crystal	symmetry	method	strongest infrared line's intensity [km/mol]
Cs4AsS5	C2/m	ML-r2SCAN and HSE06	422
Cs2LiNbTe4	Fddd	ML-r2SCAN+rVV10 and r2SCAN	298
stannite Cu2MnGeSe4	-	ML-r2SCAN+rVV10 and r2SCAN	371
BaYCuTe2S	Cmcm	ML-r2SCAN+rVV10 and r2SCAN	430